Approximate values from a learned model for known or invented materials

LaLuVSiO6 (space group P-1) was studied in ML-HSE06, where its predicted E_gap equals 3.34 eV.
Immm Rb2PtS2(001) on Pnma BaCO3(101) was studied in ML-r2SCAN+rVV10 with HSE06 band edges, where its valence band offset ΔEv (positive if lower in BaCO3) equals 3.17 eV.
Within ML-r2SCAN, a (211)-oriented YAl3 surface (space group Pm-3m) is found to have an electron work function of 3.76 eV.
Within ML-r2SCAN, a neutral Ca vacancy defect (Vac_Ca) in Ca3(BO3)2 (space group R-3c) (Ca-rich limit) is found to have an E_f of 9.96 eV.